Surrogate-model predictions

Task: estimate the ML-HSE06 result for S substituting for O paired with W in place of one Hf atom in polar orthorhombic HfO2 (remark: shallow levels aren't counted).
Answer: +1/0 charge-state transition energy above the VBM 3.49 eV